Estimated by a model fitted to DFT

Within ML-predicted r2SCAN+rVV10, Zn(0001) on B2O3(01−11) (trigonal boria structure) (remark: this method failed a lab check: a work of adhesion's change between two substrates) is found to have an interfacial cleavage energy of 0.3 J/m².